La4Ni5Cu2 (001) (space group P2/m) / ML-r²SCAN / work function 2.66 eV
BeGaCuAs2Se6 (space group P-3), temperature: 300 / ML-r2SCAN+rVV10 / mean lattice thermal conductivity with one isotope of each element at 300 K by the Boltzmann equation in r2SCAN 2.07 W/(m K)
NdScCrBO6 (space group P-1) / ML-r²SCAN (remark: 4f levels left out) / estimated band gap 2.71 eV
NdZn(110) deposited on In2S3(001) / ML-r2SCAN+rVV10 with HSE06 band edges (remark: this method failed a lab check; 4f levels left out) / electron barrier -0.14 eV
BaZnFrF7 (space group Pmmn) / ML-r2SCAN+rVV10 / bulk modulus 44.2 GPa
CaSi/H-terminated diamond(110) interface / ML-r²SCAN / interface energy -0.19 J/m²
HfS3(001)/MgMn2O5(110) [Cmcm] interface / ML-r2SCAN+rVV10 (remark: this method failed a lab check) / work of separation 0.34 J/m²
Gd3Sn (111) (space group Pm-3m) / ML-GGA-PBEsol / work function 3.49 eV
Cccm SrGa2Te4(010) on R-3c NaNO3(0001) / ML-r2SCAN+rVV10 with HSE06 band edges / valence offset (film less substrate) 3.83 eV
ordered BiIn0.5Ga0.5S2 (space group I-4), Nd on the Ga site, at the allowed chemical potentials that minimize its formation energy / ML-r2SCAN with HSE06 band edges (remark: further charges may be stable) / formation energy with Fermi level in mid gap 1.40 eV
GeO (space group Pca21) / ML-r²SCAN / electronic permittivity by r2SCAN 5.44
CoAl(110) on Mo2N(100) (anti-anatase structure) / ML-r2SCAN+rVV10 (remark: this method failed a lab check) / work of separation 3.50 J/m²
Cd(0001)/Sr-ended SrZrO3(010) stack / ML-r2SCAN+rVV10 with HSE06 band edges / electron barrier 2.11 eV
amorphous Ir40Si33Lu27 oxide / ML-r2SCAN with HSE06's shift (remark: a learned potential made the glass; this method failed a lab check) / estimated Tauc gap 4.16 eV
Ni(111) on Mo-ended MoB2(0001) (rhombohedral MoB2 structure) / ML-r2SCAN+rVV10 (remark: this method failed a lab check) / work of separation 5.13 J/m²
zirconium pentatelluride (1-10) (space group P-1) / ML-r²SCAN / surface energy 0.10 J/m2